| Crystal | Space group | System | Method | Result |
|---|---|---|---|---|
| Ag2Ru2O7 | Fd-3m | - | ML-r2SCANh | spontaneous magnetization 0.10 T |
| Pt3Sn | No. 139 | neutral Va(Sn) center | ML-r2SCAN | total magnetic moment difference (cell with one vacancy minus perfect cell) 0.00 μB |